These calculated values have been blurred a little, so none is exact.

At the approximate PBE0 level, the (+/0) donor level above the valence band for a Mg-for-Al substitution neighboring a N-for-O substitution (MgAl–NO) in theta-aluminum(III) oxide is 2.3 eV.
With exchange and correlation described by approximate r2SCAN meta-GGA, the (+/0) donor level above the valence band for a C-for-Si substitution neighboring interstitial Cu (C_Si–Cuᵢ) in alpha-quartz silicon(IV) oxide (P3₂21) (remark: C_Si–Cu_i can rearrange into a lower defect) is 3.36 eV.
Density functional theory with approximate PBE0 puts the (0/-) acceptor level above the valence band for Hf on Ge's site next to N on O's site in alpha-quartz GeO2 (P3121) at about 4.0 eV.
According to approximate r2SCAN meta-GGA, the (8+/6+) transition level above the valence band for Ge on La's site next to N on O's site in hexagonal La2O3 (P-3m1) (remark: Ge_La–N_O(+8) may not be converged; Ge_La–N_O(+6) may not be converged) equals about -0.24 eV.
With approximate r2SCAN meta-GGA, the (0/-) acceptor level above the valence band for S on Si's site next to Zn on Si's site in diamond cubic Si (Fd-3m) (remark: at or just beyond a band edge in HSE06) is about 0.9 eV.
Approximate HSE06 hybrid DFT (+/0) donor level above the valence band for a P-for-Si substitution neighboring a Sn-for-Si substitution (PSi–SnSi) in α-quartz silicon(IV) oxide (P3₂21): 4.92 eV.
For N on O's site next to Sn on Hf's site in monoclinic HfO2 (P21/c) (remark: the host may rearrange around N_O–Sn_Hf(+5)), the (5+/4+) transition level above the valence band at the approximate PBE0 level of theory is 0.6 eV.
According to approximate HSE06 hybrid DFT, the (0/-) acceptor level above the valence band for a Mg-for-Zr substitution neighboring an Y-for-Zr substitution (MgZr–YZr) in monoclinic zirconium(IV) oxide equals 0.78 eV.
Using approximate r2SCAN meta-GGA, we find that the (0/-) acceptor level above the valence band for the Si vacancy neighboring interstitial H (V_Si–Hᵢ) in 4H-carborundum (remark: v_Si–H_i can rearrange into a lower defect) is 1.0 eV.
System: a N-for-C substitution neighboring a P-for-C substitution (NC–PC) in 4H-carborundum (P6₃mc); functional: approximate HSE06 hybrid DFT; (2+/+) double donor level above the valence band: about 2.85 eV.
Applied to C on N's site next to a vacancy of B in BN (F-43m) (remark: C_N–v_B can rearrange into a lower defect), approximate r2SCAN meta-GGA gives the (-/2-) double acceptor level above the valence band as about 1.59 eV.
With the approximate r2SCAN meta-GGA functional, the (+/3-) transition level above the valence band for a C-for-O substitution neighboring a Ga-for-Zr substitution (CO–GaZr) in monoclinic zirconium(IV) oxide works out to about 2.78 eV.
The (-/2-) double acceptor level above the valence band obtained with approximate HSE06 hybrid DFT for B on N's site next to a vacancy of N in h-BN (P63/mmc) (remark: B_N–v_N(-1) has rearranged away from the named sites; B_N–v_N(-2) has rearranged away from the named sites) is about 5.2 eV.
The (-/3-) transition level above the valence band obtained with approximate r2SCAN meta-GGA for a Ga-for-Zr substitution neighboring a Sr-for-Zr substitution (GaZr–SrZr) in m-zirconium(IV) oxide (remark: the host may rearrange around Ga_Zr–Sr_Zr(-1)) is about 1.27 eV.
For the (2-/3-) triple acceptor level above the valence band of a Mg-for-Hf substitution neighboring a Nb-for-Hf substitution (MgHf–NbHf) in baddeleyite-type hafnium(IV) oxide, approximate PBE0 yields 5.35 eV.
What does approximate PBE0 give for the (+/-) transition level above the valence band of a Be-for-Ga substitution neighboring the O vacancy (BeGa–VO) in β-gallium sesquioxide? about 4.1 eV.
Note on an As-for-Si substitution neighboring a N-for-O substitution (AsSi–NO) in alpha-quartz silicon(IV) oxide (remark: the host may rearrange around As_Si–N_O(-2)): (0/2-) transition level above the valence band with approximate PBE0 is 6.15 eV.
With exchange and correlation described by approximate r2SCAN meta-GGA, the (0/-) acceptor level above the valence band for a Mg-for-Cu substitution neighboring the O vacancy (MgCu–VO) in cuprite (red copper oxide) (remark: Mg_Cu–v_O(0) has rearranged away from the named sites) is about 0.2 eV.
